Estimates from a network trained on simulations for possibly hypothetical materials (not first-principles results):

We ran ML-r2SCAN+rVV10 on amorphous CuLaS (atomic ratio Cu:La:S = 36:33:31) (remark: a learned potential made the glass) and found that its energy of formation is -1.19 eV atom⁻¹.
When an Ag-on-Ge antisite defect (Ag(Ge)) in NaAgGeO3 (space group P212121) is calculated with ML-r2SCAN with HSE06 band edges (remark: further charges may be stable), the E(−/0) - E_VBM is 1.45 eV.